ML-r²SCAN predicts that InGaAs₂(001) covered by TaGe₂ has an interface energy of 1.14 J/m². ML-r²SCAN gives LaSi2 on InAs(001) an interface energy of -0.42 J/m². ML-r²SCAN predicts that β-Ga₂O₃(100) covered by HfNi₂Ga has an interface energy of -0.82 J/m². ML-r²SCAN predicts that Si(110) covered by Mo₂B has an interface energy of 1.16 J/m². ML-r²SCAN gives Pd2Ga on α-Ga2O3(0001) an interface energy of 1.64 J/m². ML-r²SCAN predicts that GaAs(110) covered by ZrNi₂Si₂ has an interface energy of 1.14 J/m². ML-r²SCAN gives TiIr on BeTe(110) an interface energy of 0.80 J/m². ML-r²SCAN gives Ge(110) covered by RhBi an interface energy of 0.12 J/m². ML-r²SCAN gives CdZnTe₂(110) covered by TiSe an interface energy of 0.57 J/m². ML-r²SCAN gives ZnTe(001) covered by TaB₂ an interface energy of 1.37 J/m². ML-r²SCAN predicts that Lu5Si3 on ZnTe(001) has an interface energy of -0.13 J/m². ML-r²SCAN gives diamond(111) covered by TiNi₂Ga an interface energy of 3.12 J/m². ML-r²SCAN gives Si(110) covered by Er₅Si₃, with Li segregated at the interface an interface energy of 0.41 J/m². ML-r²SCAN predicts that β-Ga₂O₃(2̄01) covered by Ba has an interface energy of -4.34 J/m². ML-r²SCAN gives Cd₂SeTe(001) covered by VNi₂ an interface energy of 1.09 J/m². ML-r²SCAN predicts that NiGa on Cd2SeTe(110) has an interface energy of 0.96 J/m².